Estimated by a model fitted to DFT

| Formula | Functional | Remark | Result |
|---|---|---|---|
| tetragonal FePt (001)/rhombohedral NiS (11-20) interface | ML-r2SCAN+rVV10 | - | separation work 3.37 J/m² |
| cubic CdSe (100)/tetragonal HgI2 (001) interface | ML-r2SCAN+rVV10 | - | separation work 0.29 J/m² |
| fcc Au (110)/tetragonal ZnF2 (100) interface | ML-r2SCAN+rVV10 | this method failed a lab check: work of separation | separation work 0.46 J/m² |
| B2 VTc (110)/tetragonal CuInSe2 (101) interface | ML-r2SCAN+rVV10 | this method failed a lab check: work of separation | separation work 2.35 J/m² |
| hcp Lu (10-10)/rhombohedral Sr2NI (0001) interface | ML-r2SCAN+rVV10 | this method failed a lab check: work of separation | separation work 0.6 J/m² |
| hexagonal Ti2InN (0001)/rhombohedral Bi2Te2Se (0001) interface | ML-r2SCAN+rVV10 | this method failed a lab check: work of separation | separation work 2.21 J/m² |
| L12 HfIr3 (110)/tetragonal Pd4Se (100) interface | ML-r2SCAN+rVV10 | - | separation work 4.5 J/m² |
| rutile RuO2 (101)/tetragonal CdGeAs2 (110) interface | ML-r2SCAN+rVV10 | this method failed a lab check: work of separation | separation work 1.12 J/m² |
| fcc Pt (111)/orthorhombic LaFeO3 (110) interface | ML-r2SCAN+rVV10 | this method failed a lab check: work of separation | separation work 1.41 J/m² |
| Im-3m W(100) on Cmcm Nb2B3(010) | ML-r2SCAN+rVV10 | - | separation work 7.64 J/m² |
| sulvanite-type Cu3TaTe4 (110)/tetragonal AlInAs2 (112) [zincblende (110)] interface | ML-r2SCAN+rVV10 | - | separation work 0.7 J/m² |
| Pm-3m NdCd(100) on Ibam Ti6Ge5(010) | ML-r2SCAN+rVV10 | - | separation work 2.69 J/m² |
| P42/mnm CrO2(101) on P-31m Ta2N(0001) | ML-r2SCAN+rVV10 | - | separation work 4.37 J/m² |
| Pm-3m PrMg(100) on P-3m1 Rb2PtC2(10-10) | ML-r2SCAN+rVV10 | this method failed a lab check: work of separation | separation work 0.25 J/m² |
| bcc Ta (110)/monoclinic Cu2SnS3 (010) interface | ML-r2SCAN+rVV10 | this method failed a lab check: work of separation | separation work 3.44 J/m² |
| CuAu (101) on Ni2B (101) | ML-r2SCAN+rVV10 | this method has passed no lab check, and failed one on pairs that react | ideal work of separation (W_sep) 3.27 J/m² |
| hexagonal WB2 (0001)/tetragonal Ba4As2O (001) interface | ML-r2SCAN+rVV10 | this method failed a lab check: work of separation | separation work 1.59 J/m² |
| monoclinic ZnSiO3 (110)/orthorhombic Sr2Ge (100) interface | ML-r2SCAN+rVV10 | - | separation work 1.36 J/m² |
| trigonal PtSe2 (0001)/cubic V3Si (111) interface | ML-r2SCAN+rVV10 | - | separation work 2.77 J/m² |
| rhombohedral NaInSe2 (11-20)/tetragonal ZrO2 (101) interface | ML-r2SCAN+rVV10 | - | separation work 0.71 J/m² |
| Os (0001) on BaF2 (110) | ML-r2SCAN+rVV10 | this method failed a lab check: a work of adhesion's change between two substrates | ideal work of separation (W_sep) 0.48 J/m² |
| In (101) on TaN-terminated Ta2N (10−11) | ML-r2SCAN+rVV10 | this method has passed no lab check, and failed one on pairs that react | ideal work of separation (W_sep) 1.86 J/m² |
| C15 LuIr2 (100)/trigonal SiTe2 (01-11) interface | ML-r2SCAN+rVV10 | - | separation work 2.89 J/m² |
| Ru (0001) on LaInO3 (001) | ML-r2SCAN+rVV10 | this method failed a lab check: a work of adhesion's change between two substrates | ideal work of separation (W_sep) 2.05 J/m² |